About these data: all values are estimated by a machine-learned model of the named method and are neither calculated nor measured. Some random noise has been added.

Using ML-estimated r²SCAN, we find that the interface segregation energy for a substitutional In atom at the TaRh3/Si (100) interface (remark: an idealized interface) is about -1.2 eV.
For the Mg_Si substitutional defect at the interface that Si (111) forms with Pt2Ge (remark: an idealized interface), the segregation energy (dopant energy at the best interface site minus that inside the semiconductor) at the ML-estimated r²SCAN level of theory is -3.1 eV.
Our ML-estimated HSE estimate of the defect-defect binding energy for the first-neighbour pair formed by an adsorbed Mn atom and a single Sb atom replacing Se in 1L-WSe2 (remark: all defects neutral) is about 1.9 eV.
The short answer is that the ML-estimated r²SCAN relaxed work of separation for an interface holding an amount of C equivalent to 0.18 ML between TiN (001) and fluorite-structured ThO2 (111) (remark: not checked against measurements) is 0.87 J/m2.
For Hf at an interstitial site next to Cu at an interstitial site in silicon-I, the Eb (neutral pair from neutral constituents, positive means attraction) at the ML-estimated HSE level of theory is about 0.9 eV.
Q: What is the ML-estimated HSE Eb (neutral pair from neutral constituents, energy cost of separating the pair) for H on C's site next to vanadium on C's site in C (Fd-3m)? A: 8.80 eV.
Going by ML-estimated HSE, the binding energy of the added interstitial for diamond-cubic Ge containing a single Hf interstitial attached to a vacancy decorated with one Se on adjacent substitutional sites (remark: all defects neutral) should be 3.0 eV.
For fluorite-structured CaF2 (111) covered first with Si at a coverage of 0.43 ML and then with TiAl (101) (remark: this method failed a lab check: a work of adhesion's change between two substrates), ML-estimated r2SCAN+rVV10 gives the work of separation (relaxed, with the impurity staying on whichever surface gives the lower energy) as 0.33 J/m2.
The short answer is that the ML-estimated r²SCAN segregation energy (minimum dopant energy over interface sites minus its energy within the semiconductor) for the NbPt2/Si (110) heterointerface hosting one W atom in an interstitial position (remark: an idealized interface) is -1.57 eV.
[ML-estimated r²SCAN] The work of separation after relaxation for the Ag (111)/α-MoB-structured MoB (112) interface with N at 5.2 atoms per nm² (remark: not checked against measurements) is 0.78 J/m2.
Within ML-estimated HSE, the Eb for neutral defects (positive if bound) for a tungsten atom occupying a gallium lattice site next to a calcium atom occupying a gallium lattice site in CuAu-I ordered In0.5Ga0.5As (P-4m2, no. 115, alloy in an ordered configuration) comes to 0.57 eV.
Estimated segregation energy (minimum dopant energy over interface sites minus its energy within the semiconductor) for a single C interstitial at the buried interface of Mg (hcp)-covered Si (100) (remark: an idealized interface) (ML-estimated r²SCAN): -2.1 eV.
The ML-estimated r²SCAN value of the segregation energy per atom (most stable interface position minus a position inside the semiconductor) for an extra Cr atom between lattice sites at an interface site in the Ca5Ge3/SiGe (100) stack (remark: an idealized interface) is about -0.6 eV.
For a defect pair of the niobium interstitial and a substitutional gold dopant in diamond-cubic germanium (Fd-3m, No. 227), the complex binding energy for neutral pair from neutral constituents (isolated defects minus complex) at the ML-estimated HSE level of theory is 1.7 eV.
